Surrogate-model predictions

2H-WS2 in P63/mmc, Ta on W's site next to Y on W's site by estimated hybrid DFT (HSE06) => binding energy of the complex (positive means attraction) for (Ta_{W}–Y_{W})[0] formed from Ta_{W}[-] + Y_{W}[0] + h⁺ 0.34 eV
α-aluminum oxide, molybdenum–fluorine complex (Mo_{Al}–F_{i}) by ML-predicted hybrid DFT (HSE06) => binding energy of the complex (positive means attraction) for (Mo_{Al}–F_{i})[2+] formed from Mo_{Al}[2+] + F_{i}[0] 1.44 eV
low quartz (silicon dioxide), arsenic–potassium complex (As_{Si}–K_{i}) by ML-estimated hybrid DFT (HSE06) => binding energy of the complex (positive means attraction) for (As_{Si}–K_{i})[2+] formed from As_{Si}[+] + K_{i}[+] -1.13 eV
α-SnO in P4/nmm, Fe on Sn's site next to interstitial H by ML-predicted hybrid DFT (HSE06) => binding energy of the complex (positive means attraction) for neutral defects 0.31 eV
h-boron nitride, phosphorus–chromium complex (P_{B}–Cr_{i}) by ML-hybrid DFT (HSE06) => binding energy of the complex (positive means attraction) for Fermi level at the conduction band minimum 3.05 eV
wurtzite gallium(III) nitride, sulfur–oxygen complex (S_{N}–O_{i}) by ML-predicted hybrid DFT (HSE06) => binding energy of the complex (positive means attraction) for (S_{N}–O_{i})[+] formed from S_{N}[+] + O_{i}[0] -0.02 eV
wurtzite AlN in P63mc, Ga on Al's site next to K on Al's site by surrogate hybrid DFT (HSE06) => binding energy of the complex (positive means attraction) for (Ga_{Al}–K_{Al})[-] formed from Ga_{Al}[0] + K_{Al}[-] 0.1 eV
polar orthorhombic hafnia in Pca21, lutetium–magnesium complex (Lu_{Hf}–Mg_{Hf}) by surrogate hybrid DFT (HSE06) => binding energy of the complex (positive means attraction) for (Lu_{Hf}–Mg_{Hf})[+] formed from Lu_{Hf}[0] + Mg_{Hf}[+] 0.91 eV
monoclinic zirconium dioxide, silicon–nitrogen complex (Si_{Zr}–N_{i}) by estimated hybrid DFT (HSE06) => binding energy of the complex (positive means attraction) for neutral defects 1.18 eV
zinc-blende InP in F-43m, interstitial F next to interstitial In by ML-hybrid DFT (HSE06) => binding energy of the complex (positive means attraction) for Fermi level in the middle of the gap 1.16 eV
zinc-blende ZnS in F-43m, aluminum–iron complex (Al_{Zn}–Fe_{i}) by ML-hybrid DFT (HSE06) => binding energy of the complex (positive means attraction) for Fermi level at the valence band maximum -0.96 eV
4H-silicon carbide in P63mc, copper–sodium complex (Cu_{i}–Na_{i}) by surrogate hybrid DFT (HSE06) => binding energy of the complex (positive means attraction) for Fermi level in the middle of the gap -0.13 eV